Surrogate-model predictions

corundum (Al2O3), Ca on Al's site next to Te on O's site; ML-HSE06; binding energy of the pair in charge state +2 2.42 eV
rock-salt MgO, nearest-neighbour pair of a vacancy left by a missing O atom and the Cl_i defect; ML-estimated HSE06; binding energy (positive if they attract) (v_O(0) + Cl_i(-1) → v_O–Cl_i(-1)) 0.96 eV
alpha-quartz GeO2 (P3121), Ga at a site normally held by Ge next to Te occupying one O site; ML-HSE06; binding energy (positive if they attract) (Fermi level at the conduction band's bottom) 0.47 eV
4H-SiC (P63mc), Ti on Si's site next to interstitial vanadium (V, which isn't a vacancy); estimated DFT-HSE06; binding energy (positive if they attract) (Ti_Si(0) + vanadium_i(0) → Ti_Si–vanadium_i(0)) 1.07 eV